Surrogate-model predictions

Crystal & Theory & Remark & Result \\
\hline
R-3m KPrS2 (0001)/Fd-3m Ge (111) interface & surrogate r2SCAN+rVV10 & - & ideal work of separation (W_sep) 0.36 J/m² \\
R-3m KDyS2 (0001)/I4/mmm Rb2HgO2 (001) interface & surrogate r2SCAN+rVV10 & - & ideal work of separation (W_sep) 0.5 J/m² \\
Pm-3m TmIn3 (110)/P63/mcm Sc5Si3 (10-10) interface & surrogate r2SCAN+rVV10 & - & ideal work of separation (W_sep) 2.35 J/m² \\
P4/mmm CoPt (101)/P42/mnm TiO2 (110) interface & surrogate r2SCAN+rVV10 & this method failed a lab check: work of separation & ideal work of separation (W_sep) 0.81 J/m² \\
Pm-3m TaIr3 (100)/I4/mcm Cr5B3 (101) interface & surrogate r2SCAN+rVV10 & - & ideal work of separation (W_sep) 5.88 J/m² \\
Fm-3m Au(100) on R-3m KNdS2(0001) & surrogate r2SCAN+rVV10 & this method failed a lab check: work of separation & ideal work of separation (W_sep) 0.43 J/m² \\
La (001)/Ta-terminated Ta2B (001) (CuAl2 structure) stack & surrogate r2SCAN+rVV10 & this method has passed no lab check, and failed one on pairs that react & separation work 2.46 J/m² \\
P21/m Bi2In4S9 (100)/F-43m ZnSe (100) interface & surrogate r2SCAN+rVV10 & - & ideal work of separation (W_sep) 0.37 J/m² \\
Au (111)/Na2O (110) (antifluorite structure) stack & surrogate r2SCAN+rVV10 & this method failed a lab check: a work of adhesion's change between two substrates & separation work 0.91 J/m² \\
Cmce CoGe2(110) on I-42d ZnSnP2(101) & surrogate r2SCAN+rVV10 & this method failed a lab check: work of separation & ideal work of separation (W_sep) 2.14 J/m² \\
I4/mcm Co2B (110)/P63/mmc Ti3AlC2 (0001) interface & surrogate r2SCAN+rVV10 & - & ideal work of separation (W_sep) 5.21 J/m² \\
P42/mnm ZnF2(100) on P213 RuSi(100) & surrogate r2SCAN+rVV10 & - & ideal work of separation (W_sep) 0.79 J/m² \\
Fd-3m La2Sn2O7 (100)/P-43m Cu3TaS4 (100) interface & surrogate r2SCAN+rVV10 & - & ideal work of separation (W_sep) 1.34 J/m² \\
P3121 BaZnO2 (10-10)/P42/mnm MgF2 (110) interface & surrogate r2SCAN+rVV10 & - & ideal work of separation (W_sep) 1.41 J/m² \\
Pm-3m PrMg (100)/P43212 Cu2S (101) interface & surrogate r2SCAN+rVV10 & this method failed a lab check: work of separation & ideal work of separation (W_sep) 2.43 J/m² \\
R-3m Bi (0001)/F-43m BeTe (111)B interface & surrogate r2SCAN+rVV10 & this method failed a lab check: work of separation & ideal work of separation (W_sep) 0.3 J/m² \\
P4/mbm V3B2(100) on Pm-3m SrHg(110) & surrogate r2SCAN+rVV10 & - & ideal work of separation (W_sep) 2.51 J/m² \\
Fm-3m CaSe (100)/Immm Na2PtO2 (010) interface & surrogate r2SCAN+rVV10 & - & ideal work of separation (W_sep) 0.68 J/m² \\
R-3m Y2C(10-14) on Cmcm ScGe2(001) & surrogate r2SCAN+rVV10 & - & ideal work of separation (W_sep) 2.01 J/m² \\
Tl (0001)/SiO2 (110) (rutile structure) stack & surrogate r2SCAN+rVV10 & this method failed a lab check: a work of adhesion's change between two substrates & separation work 0.63 J/m² \\
P63/mcm Zr5Si3 (10-10)/Fm-3m HoAs (100) interface & surrogate r2SCAN+rVV10 & - & ideal work of separation (W_sep) 2.18 J/m² \\
Pm-3m FeNi3 (111)/R-3c Ga2O3 (0001) interface & surrogate r2SCAN+rVV10 & this method failed a lab check: work of separation & ideal work of separation (W_sep) 1.66 J/m² \\
Pm-3m PdCu3 (110)/F-43m CuI (110) interface & surrogate r2SCAN+rVV10 & this method failed a lab check: work of separation & ideal work of separation (W_sep) 1.38 J/m² \\
P-3m1 Ni2In3 (01-11)/I41/amd YSi2 (103) interface & surrogate r2SCAN+rVV10 & - & ideal work of separation (W_sep) 1.71 J/m² \\
Pm-3m CuAu3 (110)/P3121 GeO2 (10-10) interface & surrogate r2SCAN+rVV10 & this method failed a lab check: work of separation & ideal work of separation (W_sep) 1.96 J/m² \\
P21/c Ag2SiS3 (10-1)/P63/mmc BN (0001) interface & surrogate r2SCAN+rVV10 & - & ideal work of separation (W_sep) 0.24 J/m² \\
Pt (001)/GaN (11−20) (wurtzite structure) stack & surrogate r2SCAN+rVV10 & this method failed its lab check & separation work 2.56 J/m² \\
Cmcm CsCuO (110)/P-4m2 HgCdTe2 (100) [zincblende (110)] interface & surrogate r2SCAN+rVV10 & - & ideal work of separation (W_sep) 0.26 J/m² \\
Pm-3m UO3(110) on F-43m GaSb(100) & surrogate r2SCAN+rVV10 & - & ideal work of separation (W_sep) 0.75 J/m² \\
Cmc21 WP2(021) on P63/mmc Mg(10-10) & surrogate r2SCAN+rVV10 & - & ideal work of separation (W_sep) 1.81 J/m² \\
Pnma IrGe (001)/R-3m Ti5Al2C3 (0001) interface & surrogate r2SCAN+rVV10 & - & ideal work of separation (W_sep) 4.3 J/m² \\
P63/mmc NiSb(10-10) on P-3m1 Ti2O(0001) & surrogate r2SCAN+rVV10 & - & ideal work of separation (W_sep) 3.01 J/m² \\